Predictions of a model fitted to DFT for possibly hypothetical materials

With ML-r2SCAN+rVV10, we obtain for monoclinic Li8Sr2BaRbAs5 (space group C2/c) (remark: without LO-TO splitting) a highest phonon wavenumber at q = 0 (without LO–TO splitting) of 416 cm⁻¹. With ML-r2SCAN, we obtain for orthorhombic Al3CuO5 (space group Cmcm) (remark: without LO-TO splitting) a highest phonon wavenumber at q = 0 (without LO–TO splitting) of 866 cm⁻¹.